1. Ba11Sr4Ga4AgO2 (P1): ML-DFT-r2SCAN ωp 0.91 eV
2. YbNi4Au (F-43m): ML-DFT-r2SCAN ωp 3.03 eV
3. Sr6Zr3Mn2Fe6S28 (I4/mmm, No. 139), (110) facet, from the bulk band edges: ML-r2SCAN+rVV10 valence band maximum below the vacuum level 5.60 eV
4. NiCo2O4 (nickel cobalt oxide) (P2/m, No. 10): ML-r2SCAN, quasi-harmonic to first order direction-averaged linear expansion coefficient αL(300 K) computed with the r2SCAN functional 8.0 10⁻⁶/K